These calculated values have been blurred a little, so none is exact

Q: What does approximate HSE06 give for a defect pair of a La-on-Hf substitution and a Si-on-Hf substitution (La_Hf–Si_Hf) in ordered Hf0.5Zr0.5O2 in Pc (ordered alloy structure) (remark: the host may rearrange around La_Hf–Si_Hf(+1))?
A: The donor level (+/0) above Ev is 0.68 eV.

Task: estimate the approximate HSE06 result for a defect pair of a C-on-O substitution and a N-on-O substitution (C_O–N_O) in alpha-aluminium oxide.
Answer: double acceptor level (-/2-) above Ev 5.44 eV

Q: What does approximate HSE06 give for N on O's site next to Zr on Si's site in α-quartz SiO2 in P3221?
A: The donor level (+/0) above Ev is 1.65 eV.

Task: estimate the approximate HSE06 result for a defect pair of a Sr-on-Zr substitution and H at an interstitial site (Sr_Zr–H_i) in monoclinic zirconium oxide (remark: the host may rearrange around Sr_Zr–H_i(+2); a lower state of Sr_Zr–H_i(+2) may be missing; the host may rearrange around Sr_Zr–H_i(+1)).
Answer: double donor level (2+/+) above Ev 0.44 eV

Task: estimate the approximate HSE06 result for Si on Hf's site next to Si on Hf's site in HfSiO4 in I41/amd (remark: some electrons of Si_Hf–Si_Hf(-4) may be the host's own; Si_Hf–Si_Hf(-4) may not be converged).
Answer: transition level (2-/4-) above Ev 6.75 eV

Task: estimate the approximate HSE06 result for a defect pair of a C-on-Ga substitution and a Cd-on-Ga substitution (C_Ga–Cd_Ga) in wurtzite gallium(III) nitride in P63mc.
Answer: donor level (+/0) above Ev 0.75 eV

Task: estimate the approximate HSE06 result for Lu on Hf's site next to Sn on Hf's site in monoclinic HfO2 in P21/c.
Answer: acceptor level (0/-) above Ev 0.17 eV

Task: estimate the approximate HSE06 result for a defect pair of a Ga-on-Cd substitution and an In-on-Cd substitution (Ga_Cd–In_Cd) in zinc blende cadmium(II) telluride in F-43m.
Answer: transition level (2+/0) above Ev 1.81 eV

Q: What does approximate HSE06 give for a defect pair of an As-on-Si substitution and a Be-on-Si substitution (As_Si–Be_Si) in 4H-carborundum?
A: The acceptor level (0/-) above Ev is 0.64 eV.

Q: What does approximate HSE06 give for a defect pair of a Hf-on-Al substitution and a N vacancy (Hf_Al–V_N) in wurtzite aluminium nitride (remark: Hf_Al–v_N(+4) may not be converged; at or just beyond a band edge in HSE06)?
A: The transition level (4+/3+) above Ev is -0.1 eV.

Q: What does approximate HSE06 give for a defect pair of a Ca-on-Y substitution and a N-on-O substitution (Ca_Y–N_O) in cubic yttrium(III) oxide in Ia-3?
A: The transition level (+/-) above Ev is 2.05 eV.

Q: What does approximate HSE06 give for Al on Mg's site next to Sc on Mg's site in MgO in Fm-3m?
A: The double donor level (2+/+) above Ev is 5.83 eV.